Values estimated by a neural network for materials that may not exist (not first-principles results).

Crystal; Symmetry; Case; Theory; Remark; Result
HPO₂; Pna2₁; -; ML-r2SCAN+rVV10; -; hole mass 3.6 mₑ
cobalt aluminum silicide (Co₄AlSi); Pnma; (210) facet; ML-r²SCAN; -; work function Φ 4.74 eV
aluminum tantalum oxide (Al₃₁TaO₄₈); R3; -; ML-r²SCAN; without LO-TO splitting; highest phonon wavenumber at q = 0 (without LO–TO splitting) 859 1/cm
zirconium copper carbide (Zr₆Cu₂C); P-3m1; (10-10) facet; ML-r²SCAN; -; γ_surf 1.72 J/m^2